Estimates from a network trained on simulations for possibly hypothetical materials.

With ML-r²SCAN+rVV10, we obtain for CaCN2 (01-12) deposited on hexagonal La (0001), lattice match 2 (remark: this method failed a lab check) a work of separation of 1.1 J/m^2.

With ML-r2SCAN, we obtain for La18In12Ga10Pd2Ru3 (space group P-62m) a Drude plasma frequency of 1.7 eV.